Estimates, from a fitted model

For each compound: ML-estimated formation enthalpy [eV/atom]; ML-estimated volume per atom [Å³]; ML-estimated Debye temperature Θ_D [kelvin]; ML-estimated bulk modulus [GPa]
SrH2O2 | -2.01, 11.96, 337, 31.8
Zr3C2O7 | -2.86, 11.57, 473, 160
Ni3Os | 0.05, 11.66, 421, 248
Tl(AgTe)2 (#139) | -0.15, 27.3, 116, 32.3
GeTeO4 | -1.50, 14.07, 304, 40.0
TiNi2 | -0.37, 12.41, 440, 184
GdMg(GaO3)2 | -2.85, 11.47, 485, 156
PtS3 | -0.31, 19.19, 254, 42.3